These calculated values have been blurred a little, so none is exact.

For the top of the highest hop in which the guest moves for diffusion of Zn-site Ti via Zn vacancies in zinc-blende ZnS (neutral charge state), the approximate DFT-HSE06 value is about 0.9 eV.
Approximate DFT-HSE06 predicts the transition level above valence band (-2/-3) for a Na–vacancy defect pair (Na_{Mg}–Va_{Mg}) in cubic MgO (Fm-3m, cubic) to be about 1.74 eV.
In the case of monoclinic TaON (100) covered by monoclinic La2Si2O7 (011), the conduction offset (film less substrate) from approximate r²SCAN+rVV10 with HSE06 band edges is about 4.1 eV.
Within approximate LDA (VASP, on a learned potential's structure, mesh ang: 32), the segregation energy per defect for a Σ17(334) grain boundary in Mo with C at interstitial site 1 comes to -2.09 eV.
The short answer is that the approximate DFT-r2SCAN shift of the band offsets (In0.5Al0.5As less In0.5Ga0.5As) for the In0.5Al0.5As/In0.5Ga0.5As(001) heterostructure with an interfacial As atom replaced by P (1.44×10¹⁴ per cm²) is about -0.01 eV.
[approximate r²SCAN+rVV10 with HSE06 band edges] The electron barrier from the lower sheet into the upper for the 2D heterostructure Mo0.25W0.75Te2/In2Se3-oct (remark: unreliable, as it has next to no gap) is about 1.36 eV.
This section concerns hydrogen in tantalum at 500 K, whose segregation energy at the deepest site in approximate DFT-r2SCAN is about -0.21 eV.
For migration of the P interstitial in zinc-blende BAs (1- charge state), we find the approximate DFT-r2SCAN migration barrier (in all three dimensions) to be 1.54 eV.
For a Sc–Zn defect pair (Sc_{Ga}–Zn_{Ga}) in wurtzite GaN, the transition level above valence band (0/-1) expected from approximate DFT-r2SCAN is about 0.38 eV.
